Surrogate-model predictions (not simulated directly):

compound	space group	theory	absolute hydrostatic piezoelectric constant dh [pC/N]
ordered Sr₀.₅Ca₀.₅GaSiN₃	P1	ML-r2SCAN meta-GGA	1.32
Al1 S5 Sc1 Sr2	Cmc2₁	ML-r²SCAN+rVV10 and r²SCAN	2.84
O12 Pb4 Pt1 Zr3	Cm	ML-r2SCAN meta-GGA	10.77
Cr1 Pd1 Se6 Sr1	P312	ML-r2SCAN meta-GGA	0.40
Ba4 Co4 O24 Sn1 W3	R3m	ML-r²SCAN+U and HSE06	1.62
As2 Ba1 Ca1 Cd1	Cmc2₁	ML-r²SCAN+rVV10 and r²SCAN	3.12
Ba1 Ga1 Ge1 H1	P3m1	ML-r2SCAN meta-GGA	2.30
Ba2 O4 Sb1	C2	ML-r2SCAN meta-GGA	1.13
Ag2 B1 In1 S4	I4̄	ML-r2SCAN meta-GGA	0.00
Cl6 Eu4 O1	P6₃mc	ML-r²SCAN+rVV10 and HSE06	1.33
Rb2 Se2 Te1	Cmc2₁	ML-r²SCAN+rVV10 and r²SCAN	16.40
Ag1 Al1 S8 Sn4	Cmc2₁	ML-r²SCAN and HSE06	5.34
ordered AgGa₀.₅In₀.₅Se₂	I4̄	ML-r²SCAN+rVV10 and r²SCAN	0.00
K2 O12 Pd9 Se17 W3	Cc	ML-r²SCAN+rVV10 and r²SCAN	5.67
Ba1 H51 La7 Sr14	Cmc2₁	ML-r2SCAN meta-GGA	0.72
Cs1 H2 O4 Ta1	P2₁	ML-r2SCAN meta-GGA	3.14
Ca2Co3O8	P63mc	ML-r²SCAN+U and HSE06	0.65
lithium orthotantalate	Pmn2₁	ML-r2SCAN meta-GGA	15.53
Ni1 Sb1 Sc1	F4̄3m	ML-r²SCAN+rVV10 and r²SCAN	0.02
cesium dihydrogen phosphate	P2₁	ML-r2SCAN meta-GGA	2.16
Be1 Ge1 N2	Pna2₁	ML-r2SCAN meta-GGA	0.17
Be1 Ca1 O6 Sc2	R3	ML-r²SCAN+U and HSE06	2.78
Al1 H1 Si1 Sr1	P3m1	ML-r2SCAN meta-GGA	7.46
Al1 Sb3	P6₃mc	ML-r²SCAN+rVV10 and r²SCAN	2.26